Approximate values from a learned model (not simulated directly).

With ML-r2SCAN+D3, we obtain for Se61Te16Si12As11 glass (remark: a learned potential made the glass) an estimated gap without tail states of 1.60 eV. With ML-r2SCAN+rVV10, we obtain for SnCrSe3(0001) (R-3) an ionization potential of 5.31 eV. Calculations on NpZnKSe3 (Cmcm) with ML-HSE06 hybrid DFT yield an electronic permittivity of 5.47. With an ML model of a dielectric-dependent hybrid + spin-orbit coupling, we obtain for a β-Al0.25In0.25Ga1.5O3/β-AlGaO3 heterostructure grown on β-AlIn0.5Ga0.5O3(010) (remark: this method failed a lab check) a hole barrier from the first layer into the second of 0.01 eV.